# Learned estimates of DFT results for real and hypothetical materials

## TlHoTe2 in R-3m
ML-r2SCAN+rVV10 results
mean electron mass: 0.60 electron masses

## Ni4Sb4Th3 in #215
ML-HSE06 with spin-orbit coupling results
predicted band gap: 0.58 eV

## Al6NbNi2Pd3Sr3 in #35
ML-r2SCAN, from the Fermi surface results
mean plasma frequency: 2.84 eV

## GePd5 in #191, neutral missing Ge atom (v_Ge), Ge-rich
ML-r²SCAN results
defect formation energy: 2.41 eV

## hexagonal Sr (0001) on top of cubic Rb2O (110), fit 4
ML-r2SCAN+rVV10 with HSE06 band edges results
remark: this method failed a lab check
electron barrier: 0.35 eV

## CO2Zr2 in #31
ML-r2SCAN+rVV10 results
energy of formation: -2.58 eV per atom

## CaPtSi2 in #62
ML-r²SCAN results
shear modulus: 63 GPa

## Zr3Al–a-HfO2 interface
ML-r²SCAN results
remark: a learned potential made the glass; this method failed a lab check
effective work function: 3.50 eV